Take the ML-estimated highest zone-center phonon frequency of HoZnS3 to be 360 cm^-1.
Typical ML-estimated index of refraction of Mg₂GeH₂O₅: 1.63
As a reference point, Cs₃ScAlCo₃F₁₅ has an ML-estimated high-frequency dielectric constant of 2.10.
// KGe₃Br₁₃: ML-estimated elastic stiffness c_44 is 7.0 GPa